# Values estimated by a neural network for known or invented materials

ML-r²SCAN run on Au(H) alloy at 550 K finished: free energy of solute segregation to grain boundaries = -0.14 eV
ML-r²SCAN run on W(As) alloy at 600 K finished: free energy of solute segregation to grain boundaries = -1.87 eV